Surrogate-model predictions for known or invented materials.

BaMoGe (space group P213) by ML-r2SCAN → wavelength of the reflectance dip 530 nm
Cr₅Mo₃ (space group Cmmm, orthorhombic) by ML-r2SCAN → wavelength of the reflectance dip 454 nm
Hf₄NiRu (space group P4/mmm, tetragonal) by ML-r2SCAN → wavelength of the reflectance dip 518 nm
K₃La₅Y₂Mg₂Co₆ (space group P4̄m2, tetragonal) by ML-r2SCAN → wavelength of the reflectance dip 538 nm
Ba2YPd4Sb3 (space group P-4m2) by ML-r2SCAN → wavelength of the reflectance dip 486 nm
Nb₅Ti₃ (space group P4/mmm, tetragonal) by ML-r2SCAN → wavelength of the reflectance dip 461 nm
HfTiPt₆ (space group P6₃/mmc, hexagonal) by ML-r2SCAN → wavelength of the reflectance dip 574 nm
La₁₂MgCr₂In₂Pt₄ (space group I4̄m2, tetragonal) by ML-r2SCAN → wavelength of the reflectance dip 436 nm
PdIrTeO6 (space group P-31c) by ML-r2SCAN+U → wavelength of the reflectance dip 565 nm
Y2ZnIr4Cu3 (space group P-4m2) by ML-r2SCAN → wavelength of the reflectance dip 524 nm
Y3IrIn5 (space group P-62m) by ML-r2SCAN → wavelength of the reflectance dip 489 nm
Y₅Al₄Rh (space group P4/mmm, tetragonal) by ML-r2SCAN → wavelength of the reflectance dip 448 nm